Surrogate-model predictions

According to ML-predicted HSE06, an extra O atom between lattice sites as a nearest neighbour of one Mo atom in place of a host Ga atom in β-Ga2O3 (remark: shallow levels aren't counted) has a thermodynamic +3/+2 level above the valence band of 1.15 eV.
At the ML-predicted HSE06 level, one Cl atom in place of a host N atom in the first coordination shell of an empty Ga lattice site in wurtzite GaN (P63mc) shows a pair binding energy for a Fermi level at the valence band's top of 1.54 eV.